Surrogate-model predictions

{"compound": "LuPd(110) on a CrSb(0001) substrate", "method": "ML-r²SCAN+rVV10", "ideal work of separation [J/m²]": 2.1}
{"compound": "Si(111) on an Ag3PS4(010) substrate", "method": "ML-r²SCAN+rVV10", "ideal work of separation [J/m²]": 1.6}
{"compound": "CoPt(001) on a CrB4(001) substrate", "method": "ML-r²SCAN+rVV10", "ideal work of separation [J/m²]": 4.6}
{"compound": "Co2Si(101) on a LiGa(111) substrate", "method": "ML-r²SCAN+rVV10", "ideal work of separation [J/m²]": 2.4}
{"compound": "Fe(110)/Zr-terminated SrZrO3(010) (orthorhombic perovskite structure)", "method": "ML-r²SCAN+rVV10", "remark": "this method failed a lab check: a work of adhesion's change between two substrates", "ideal work of separation [J/m²]": 1.7}
{"compound": "CrB4(101) on a TbN(100) substrate", "method": "ML-r²SCAN+rVV10", "remark": "this method failed a lab check: work of separation", "ideal work of separation [J/m²]": 2}
{"compound": "C2/m TiO(001) on Pnma PtSi(101)", "method": "ML-r²SCAN+rVV10", "ideal work of separation [J/m²]": 2.5}
{"compound": "P42/mnm TaO2(100) on Fm-3m Ni(100)", "method": "ML-r²SCAN+rVV10", "ideal work of separation [J/m²]": 2.2}